ML estimates for materials that may not exist (not first-principles results)

## Ba₂MgPd₂Sc in Ibam
ML-r²SCAN+rVV10 results
DOS(EF): 0.77 per eV per atom

## Th₂ZrTiSi₂ in Immm
ML-PBEsol results
DOS(EF): 0.91 per eV per atom